LiVHf$_{2}$N$_{4}$ (121) surface (Pnn2, no. 34) by ML-r2SCAN → γ$_{surf}$ 1.6 J m⁻²
YAl$_{4}$N$_{5}$ (11$\bar{2}$0) surface (P6$_{3}$mc, no. 186) by ML-r2SCAN → γ$_{surf}$ 1.5 J m⁻²
BaLaGe (001) surface (P4/nmm, no. 129) by ML-r2SCAN → γ$_{surf}$ 0.3 J m⁻²
Zr13O33 (C2), (101) surface by ML-r2SCAN → γ$_{surf}$ 1.0 J m⁻²
K2PtCl6 (Fm-3m), (331) surface by ML-r2SCAN+rVV10 → γ$_{surf}$ 0.2 J m⁻²
Ag$_{16}$Sc$_{15}$AsSe$_{16}$S$_{16}$ (11$\bar{1}$) surface (C2, no. 5) by ML-r2SCAN → γ$_{surf}$ 0.5 J m⁻²
InV3O9 (P21/m), (101) surface by ML-r2SCAN+U+rVV10 → γ$_{surf}$ 0.6 J m⁻²
Hf$_{2}$FeCuSi$_{3}$Ge$_{3}$ (11$\bar{2}$3) surface (P3m1, no. 156) by ML-PBEsol → γ$_{surf}$ 1.5 J m⁻²
AuCd$_{4}$ (121) surface (I4/m, no. 87) by ML-r2SCAN+rVV10 → γ$_{surf}$ 0.7 J m⁻²
Fe$_{2}$NiB (111) surface (Pnma, no. 62) by ML-r2SCAN → γ$_{surf}$ 2.6 J m⁻²
Sc$_{3}$GaC (100) surface (Pm$\bar{3}$m, no. 221) by ML-PBEsol → γ$_{surf}$ 1.6 J m⁻²
magnesium selenide (MgSe) (I$\bar{4}$3m, no. 217), (310) facet by ML-r2SCAN+rVV10 → γ$_{surf}$ 0.7 J m⁻²